Predictions of a model fitted to DFT for materials that may not exist (not calculations):

Calculations on the K0.5Ag0.5Sb0.5Nb0.5S3/Pb0.5Ba0.5ZrO3 heterojunction (substrate: PbZrO3(001)) with an ML model of a dielectric-dependent hybrid with spin–orbit coupling (remark: this method failed a lab check) yield a hole barrier from the first layer into the second of -0.32 eV.